Neither calculated nor measured, every value below is a machine-learned model's estimate of what the named method would find. Some random noise has been added.

For the complex binding energy (neutral pair from neutral constituents, positive means attraction) for Mn on Ge's site next to S on Ge's site in zinc-blende SiGe (F-43m, an ordered alloy), the ML-HSE06 value is 1.7 eV.
Property: best-site segregation energy; system: TaYO4 on Si(001) with one selenium atom in place of a host Si atom at the interface (remark: an idealized interface; a learned potential made the glass); ML-r2SCAN value: about -1.1 eV.
The ML-HSE06 result for the pairing energy (neutral defects, energy cost of separating the pair) of a Ca_Si-Au_i pair in zinc-blende SiGe (F-43m, cubic, chemically ordered alloy) is 2.5 eV.
The predicted pairing energy (neutral defects, energy released on pairing) for the V_Si–Sr_Si center in O4 Si1 Zr1 (No. 141), using ML-HSE06, is 1.6 eV.
